About these data: all values are estimated by a machine-learned model of the named method and are neither calculated nor measured. Some random noise has been added.

The surrogate r²SCAN functional places the segregation energy per atom (most stable interface position minus a position inside the semiconductor) for the Hf₅Ga₃/Si(001) interface with an extra Nb atom between lattice sites (remark: an idealized interface) at -2.5 eV.
The entry for Fe at an interstitial site at the junction of Cr₃Si and Si(110) (remark: an idealized interface) records the surrogate r²SCAN interfacial segregation energy as -2.4 eV.
For Al on SiGe(110) with Pd at an interstitial site at the interface (remark: an idealized interface), we find the surrogate r²SCAN interface segregation energy to be about -2.48 eV.
The interface segregation energy obtained with surrogate r²SCAN for an extra B atom between lattice sites at the junction of Sr₅Si₃ and SiGe(001) (remark: an idealized interface) is -2.2 eV.
In surrogate r²SCAN, the segregation energy (minimum dopant energy over interface sites minus its energy within the semiconductor) associated with substitutional Bi in the interfacial region of Nb₄N₅/Si(001) (remark: an idealized interface) is -0.85 eV.
The surrogate r²SCAN result for the segregation energy of interstitial Ru at the interface of Si(001) with an overlayer of amorphous Sn₀.₆Zn₀.₄O₁.₆ (remark: an idealized interface; a learned potential made the glass) is -0.2 eV.
The best-site segregation energy (interface minus semiconductor interior) that surrogate r²SCAN assigns to the H_i defect at an interface site in the CaSi/Si(110) stack (remark: an idealized interface) is -1.6 eV.
Surrogate r²SCAN puts the segregation energy (minimum dopant energy over interface sites minus its energy within the semiconductor) for interstitial Au at the interface between Hf₃Si₂ and Si(111) (remark: an idealized interface) at about -2.5 eV.
For TaV₂ on Si(110) with a single Al interstitial at the interface (remark: an idealized interface), the best-site segregation energy (interface minus semiconductor interior) at the surrogate r²SCAN level of theory is about -3.24 eV.
Result for the Ni₃Ge/Si(110) interface with Mg substituting for Si (remark: an idealized interface), surrogate r²SCAN level, interfacial segregation energy (energy at the preferred interface site, taking the semiconductor interior as zero): -2.51 eV.
The segregation energy per atom (most stable interface position minus a position inside the semiconductor) obtained with surrogate r²SCAN for ZrC on Si(110) with a single S atom replacing Si at the interface (remark: an idealized interface) is -2.9 eV.
The surrogate r²SCAN prediction for the segregation energy (negative when the best interface site is more stable than a site inside the semiconductor) of amorphous HfO₂ on Si(001) with an interstitial O atom at the interface (remark: an idealized interface; a learned potential made the glass) is -0.7 eV.
Next is an extra N atom between lattice sites at the interface that Si(111) forms with Cd (remark: an idealized interface), where surrogate r²SCAN puts the bulk-to-interface transfer energy (dopant energy at the best interface site minus that in the semiconductor) at about -1.2 eV.
Surrogate r²SCAN puts the bulk-to-interface segregation energy for In substituting for Si sitting between the TiAl₂ film and the Si(001) surface (remark: an idealized interface) at about -0.91 eV.
The surrogate r²SCAN functional places the interfacial segregation energy (energy at the preferred interface site, taking the semiconductor interior as zero) for one N atom in place of a host Si atom at the Si(001) face beneath a layer of TiGa₃ (remark: an idealized interface) at about -1.9 eV.
